## cubic HfRuPtZn(110) surface (space group F4̄3m)
an ML model of the study of adsorption in HSE06+D4 (starting from r²SCAN's structures) results
hydrogen adsorption energy E_ads at the HSE06-D4 level: -1.1 eV

## orthorhombic Zr₂RhPd₇(010) surface (space group Cmmm)
ML-RPBE results
DFT-RPBE adsorption energy E_ads of H: -0.3 eV

## orthorhombic Ag₈TiSe₆(100) surface (space group Pna2₁)
ML-RPBE results
DFT-RPBE adsorption energy E_ads of O: 1.6 eV

## monoclinic LiMgFeIr₂VO₈(001) surface (space group C2/m)
ML-RPBE results
CO adsorption energy (RPBE): -1.6 eV

## trigonal MgHf₂N₃(101̄2) surface (space group P3̄m1)
ML-r2SCAN meta-GGA results
CH₃ adsorption energy (r2SCAN): 0.0 eV

## orthorhombic SrSiS(100) surface (space group Pnma)
ML-RPBE results
CO adsorption energy (RPBE): -0.3 eV

## orthorhombic DyHf₄N₆(312) surface (space group Cmcm)
ML-RPBE results
DFT-RPBE adsorption energy E_ads of O: -1.5 eV

## monoclinic Hf₃TiN₅(201) surface (space group P2₁/m)
an ML model of the study of adsorption in HSE06+D4 (starting from r²SCAN's structures) results
sulfur adsorption energy E_ads at the HSE06-D4 level: -1.5 eV